Surrogate-model predictions

ML-HSE06 gives the Se monovacancy adjacent to La occupying one Zn site in zinc-blende ZnSe (remark: shallow levels aren't counted) a +3/+1 level, VBM-referenced of 0.86 eV.